Al0.3125Ga0.6875As/In0.5Ga0.5P on In0.375Al0.625As(001)
functional: ML-HSE06+SOC
remark: this method failed a lab check
conduction band offset (second layer relative to the first layer): 0.00 eV

Hg0.5Zn0.375Mg0.125S/GaAs on GaAs(001)
functional: ML-HSE06+SOC
remark: this method failed a lab check
conduction band offset (second layer relative to the first layer): 0.72 eV

AlP/Sn interface (substrate: AlAs₀.₆₈₇₅Sb₀.₃₁₂₅(001))
functional: ML-HSE06+SOC
remark: this method failed a lab check
conduction band offset (second layer relative to the first layer): 0.46 eV

Al₀.₀₆₂₅Ga₀.₉₃₇₅As₀.₄₃₇₅Sb₀.₅₆₂₅/InAs₁₋ₓSbₓ (x = 0.1875) interface (substrate: InP(001))
functional: ML-HSE06+SOC
remark: this method failed a lab check
conduction band offset (second layer relative to the first layer): -0.68 eV

Ge/AlₓGa₁₋ₓAs (x = 0.6875) interface (substrate: Ge₀.₉Sn₀.₁(001))
functional: ML-HSE06+SOC
remark: this method failed a lab check
conduction band offset (second layer relative to the first layer): 0.28 eV

Al₀.₀₆₂₅Ga₀.₉₃₇₅As₀.₁₈₇₅Sb₀.₈₁₂₅/AlₓGa₁₋ₓSb (x = 0.9375) interface (substrate: GaSb(001))
functional: ML-HSE06+SOC
remark: this method failed a lab check
conduction band offset (second layer relative to the first layer): 0.62 eV

InₓGa₁₋ₓAs (x = 0.125)/In₀.₀₆₂₅Al₀.₄₃₇₅Ga₀.₅As₀.₃₇₅P₀.₆₂₅ interface (substrate: GaAs(110))
functional: ML-HSE06+SOC
remark: this method failed a lab check
conduction band offset (second layer relative to the first layer): 0.34 eV

AlₓGa₁₋ₓSb (x = 0.875)/InₓGa₁₋ₓSb (x = 0.1875) interface (substrate: InAs(110))
functional: ML-HSE06+SOC
remark: this method failed a lab check
conduction band offset (second layer relative to the first layer): -0.41 eV

In₀.₆₈₇₅Al₀.₁₈₇₅Ga₀.₁₂₅As/InₓAl₁₋ₓAs (x = 0.4375) interface (substrate: InP(001))
functional: ML-HSE06+SOC
remark: this method failed a lab check
conduction band offset (second layer relative to the first layer): 0.49 eV

AlₓGa₁₋ₓAs (x = 0.8125)/InₓGa₁₋ₓAs (x = 0.0625) interface (substrate: GaAs(001))
functional: ML-HSE06+SOC
remark: this method failed a lab check
conduction band offset (second layer relative to the first layer): -0.28 eV

AlₓGa₁₋ₓAs (x = 0.625)/GaP₁₋ₓSbₓ (x = 0.3125) interface (substrate: GaAs(001))
functional: ML-HSE06+SOC
remark: this method failed a lab check
conduction band offset (second layer relative to the first layer): 0.03 eV

ZnₓCd₁₋ₓTe (x = 0.0625)/MgSe₁₋ₓTeₓ (x = 0.75) interface (substrate: CdTe(001))
functional: ML-HSE06+SOC
remark: this method failed a lab check
conduction band offset (second layer relative to the first layer): 0.76 eV

CdS₁₋ₓSeₓ (x = 0.6875)/In₀.₁₈₇₅Al₀.₈₁₂₅As₀.₃₇₅Sb₀.₆₂₅ interface (substrate: Zn₀.₅Cd₀.₅Te(001))
functional: ML-HSE06+SOC
remark: this method failed a lab check
conduction band offset (second layer relative to the first layer): 0.99 eV

In0.0625Ga0.9375As/GaAs0.875P0.125 on In0.75Al0.25As(001)
functional: ML-HSE06+SOC
remark: this method failed a lab check
conduction band offset (second layer relative to the first layer): 0.13 eV

MgSe/In0.9375Al0.0625P on InP(001)
functional: ML-HSE06+SOC
remark: this method failed a lab check
conduction band offset (second layer relative to the first layer): -0.69 eV

In₀.₃₇₅Ga₀.₆₂₅As₀.₈₇₅Sb₀.₁₂₅/In₀.₆₈₇₅Ga₀.₃₁₂₅As₀.₆₈₇₅P₀.₃₁₂₅ interface (substrate: InAs(001))
functional: ML-HSE06+SOC
remark: this method failed a lab check
conduction band offset (second layer relative to the first layer): 0.07 eV

Hg0.125Mg0.875S/In0.5625Al0.4375P on Zn0.4375Cd0.5625S(001)
functional: ML-HSE06+SOC
remark: this method failed a lab check
conduction band offset (second layer relative to the first layer): 0.21 eV

InP/In₀.₁₈₇₅Al₀.₃₁₂₅Ga₀.₅Sb interface (substrate: GaSb(110))
functional: ML-HSE06+SOC
remark: this method failed a lab check
conduction band offset (second layer relative to the first layer): 0.93 eV

In0.375Ga0.625As/AlP on AlAs(110)
functional: ML-HSE06+SOC
remark: this method failed a lab check
conduction band offset (second layer relative to the first layer): 0.08 eV

ZnₓMg₁₋ₓSe (x = 0.6875)/Zn₀.₃₇₅Cd₀.₂₅Mg₀.₃₇₅S interface (substrate: Ge(110))
functional: ML-HSE06+SOC
remark: this method failed a lab check
conduction band offset (second layer relative to the first layer): -0.13 eV

InₓAl₁₋ₓSb (x = 0.5625)/InAs₁₋ₓPₓ (x = 0.0625) interface (substrate: ZnTe(001))
functional: ML-HSE06+SOC
remark: this method failed a lab check
conduction band offset (second layer relative to the first layer): -1.19 eV

GaSb/In0.6875Al0.125Ga0.1875As0.75Sb0.25 on GaSb(110)
functional: ML-HSE06+SOC
remark: this method failed a lab check
conduction band offset (second layer relative to the first layer): -0.72 eV

AlₓGa₁₋ₓAs (x = 0.9375)/GaAs₁₋ₓPₓ (x = 0.3125) interface (substrate: GaAs(110))
functional: ML-HSE06+SOC
remark: this method failed a lab check
conduction band offset (second layer relative to the first layer): -0.02 eV

InAs0.9375Sb0.0625/Cd0.3125Mg0.6875Se on GaSb(110)
functional: ML-HSE06+SOC
remark: this method failed a lab check
conduction band offset (second layer relative to the first layer): 0.88 eV